InxAl1−xAs (x = 0.4375)/InxAl1−xP (x = 0.5) heterojunction grown on GaAs(001) by ML-HSE06 with spin–orbit coupling (remark: this method failed a lab check) => hole barrier from the first layer into the second 0.6 eV
AlxGa1−xP (x = 0.5)/AlxGa1−xP (x = 0.6875) heterojunction grown on GaAs(110) by ML-HSE06 with spin–orbit coupling (remark: this method failed a lab check) => hole barrier from the first layer into the second 0.1 eV
In0.25Ga0.75As0.75Sb0.25/InAs heterojunction grown on InAs0.6875Sb0.3125(001) by ML-HSE06 with spin–orbit coupling (remark: this method failed a lab check) => hole barrier from the first layer into the second 0.4 eV
In0.1875Ga0.8125As0.25P0.5625Sb0.1875/Zn0.25Cd0.3125Mg0.4375S0.75Se0.25 on InAs0.125P0.875(001) by ML-HSE06 with spin–orbit coupling (remark: this method failed a lab check) => hole barrier from the first layer into the second 1.6 eV
InxGa1−xP (x = 0.6875)/In0.6875Ga0.3125As0.4375Sb0.5625 heterojunction grown on InAs(001) by ML-HSE06 with spin–orbit coupling (remark: this method failed a lab check) => hole barrier from the first layer into the second -0.6 eV
Ge0.875Sn0.125/Al0.625Ga0.375As on GaAs(001) by ML-HSE06 with spin–orbit coupling (remark: this method failed a lab check) => hole barrier from the first layer into the second 1.2 eV
Si1−xGex (x = 0.875)/Si1−xGex (x = 0.40625) heterojunction grown on GaAs(110) by ML-HSE06 with spin–orbit coupling (remark: this method failed a lab check) => hole barrier from the first layer into the second 0.3 eV
Hg0.625Mg0.375Te/Cd0.8125Mg0.1875S0.9375Se0.0625 on Zn0.125Cd0.875Se(001) by ML-HSE06 with spin–orbit coupling (remark: this method failed a lab check) => hole barrier from the first layer into the second 1.6 eV
InxGa1−xP (x = 0.9375)/AlxGa1−xAs (x = 0.8125) heterojunction grown on InP(001) by ML-HSE06 with spin–orbit coupling (remark: this method failed a lab check) => hole barrier from the first layer into the second -0.2 eV
HgxCd1−xTe (x = 0.6875)/CdxMg1−xTe (x = 0.25) heterojunction grown on CdTe(110) by ML-HSE06 with spin–orbit coupling (remark: this method failed a lab check) => hole barrier from the first layer into the second 0.8 eV
InxGa1−xAs (x = 0.8125)/Hg0.4375Cd0.5625S0.625Se0.375 heterojunction grown on InAs(001) by ML-HSE06 with spin–orbit coupling (remark: this method failed a lab check) => hole barrier from the first layer into the second 0.7 eV
InxGa1−xAs (x = 0.25)/InxGa1−xP (x = 0.9375) heterojunction grown on Si(001) by ML-HSE06 with spin–orbit coupling (remark: this method failed a lab check) => hole barrier from the first layer into the second 0.4 eV
AlxGa1−xN (x = 0.25)/In0.125Al0.1875Ga0.6875N heterojunction grown on GaN(10−10) by ML-HSE06 with spin–orbit coupling (remark: this method failed a lab check) => hole barrier from the first layer into the second -0.2 eV
In0.25Al0.0625Ga0.6875Sb/InxAl1−xP (x = 0.625) heterojunction grown on Al0.1875Ga0.8125Sb(001) by ML-HSE06 with spin–orbit coupling (remark: this method failed a lab check) => hole barrier from the first layer into the second 0.9 eV
AlxGa1−xN (x = 0.8125)/In0.0625Al0.0625Ga0.875N heterojunction grown on Al0.5Ga0.5N(0001) by ML-HSE06 with spin–orbit coupling (remark: this method failed a lab check) => hole barrier from the first layer into the second -0.7 eV
Ge1−xSnx (x = 0.09375)/ZnSe heterojunction grown on Si0.03Ge0.97(001) by ML-HSE06 with spin–orbit coupling (remark: this method failed a lab check) => hole barrier from the first layer into the second 1.7 eV
InAs1−xPx (x = 0.25)/AlSb heterojunction grown on In0.1875Al0.8125As0.1875Sb0.8125(001) by ML-HSE06 with spin–orbit coupling (remark: this method failed a lab check) => hole barrier from the first layer into the second -0.2 eV
Al0.125Ga0.875As0.125P0.875/GaAs heterojunction grown on GaAs(001) by ML-HSE06 with spin–orbit coupling (remark: this method failed a lab check) => hole barrier from the first layer into the second -0.3 eV
In0.875Ga0.125As/In0.6875Al0.3125As on InP(001) by ML-HSE06 with spin–orbit coupling (remark: this method failed a lab check) => hole barrier from the first layer into the second 0.2 eV
B/In0.1875Ga0.8125As0.4375P0.5625 heterojunction grown on GaAs(001) by ML-HSE06 with spin–orbit coupling (remark: this method failed a lab check) => hole barrier from the first layer into the second -0.1 eV
ZnS0.0625Se0.9375/GaAs0.875Sb0.125 on GaAs(001) by ML-HSE06 with spin–orbit coupling (remark: this method failed a lab check) => hole barrier from the first layer into the second -1.1 eV
ZnxCd1−xSe (x = 0.1875)/HgxCd1−xS (x = 0.625) heterojunction grown on Zn0.375Cd0.625Se(001) by ML-HSE06 with spin–orbit coupling (remark: this method failed a lab check) => hole barrier from the first layer into the second 0.1 eV
InxGa1−xAs (x = 0.8125)/In0.375Ga0.625As0.6875Sb0.3125 heterojunction grown on In0.25Al0.75As(001) by ML-HSE06 with spin–orbit coupling (remark: this method failed a lab check) => hole barrier from the first layer into the second -0.3 eV
ZnS1−xTex (x = 0.4375)/Al0.5Ga0.5As0.75Sb0.25 heterojunction grown on GaAs0.875P0.125(110) by ML-HSE06 with spin–orbit coupling (remark: this method failed a lab check) => hole barrier from the first layer into the second -0.8 eV
AlN0.5Sb0.5/In0.125Ga0.875As0.3125Sb0.6875 on InAs(001) by ML-HSE06 with spin–orbit coupling (remark: this method failed a lab check) => hole barrier from the first layer into the second -0.6 eV
Si1−xGex (x = 0.15625)/Si1−xGex (x = 0.6875) heterojunction grown on GaAs(110) by ML-HSE06 with spin–orbit coupling (remark: this method failed a lab check) => hole barrier from the first layer into the second -0.3 eV
In0.625Al0.375Sb/In0.75Al0.25Sb on In0.5625Al0.4375Sb(001) by ML-HSE06 with spin–orbit coupling (remark: this method failed a lab check) => hole barrier from the first layer into the second -0.1 eV
AlAs1−xPx (x = 0.3125)/AlAs1−xPx (x = 0.625) heterojunction grown on Ge(110) by ML-HSE06 with spin–orbit coupling (remark: this method failed a lab check) => hole barrier from the first layer into the second 0.1 eV
ZnxCd1−xSe (x = 0.25)/InAs heterojunction grown on GaAs0.0625Sb0.9375(001) by ML-HSE06 with spin–orbit coupling (remark: this method failed a lab check) => hole barrier from the first layer into the second -0.7 eV
Al0.125Ga0.875As0.625P0.375/Ge heterojunction grown on Ge(001) by ML-HSE06 with spin–orbit coupling (remark: this method failed a lab check) => hole barrier from the first layer into the second -0.7 eV
AlAs1−xPx (x = 0.6875)/InxGa1−xAs (x = 0.3125) heterojunction grown on GaAs(001) by ML-HSE06 with spin–orbit coupling (remark: this method failed a lab check) => hole barrier from the first layer into the second -0.9 eV
AlAs1−xPx (x = 0.9375)/In0.25Ga0.75As0.25P0.75 heterojunction grown on In0.375Al0.625As(001) by ML-HSE06 with spin–orbit coupling (remark: this method failed a lab check) => hole barrier from the first layer into the second -0.5 eV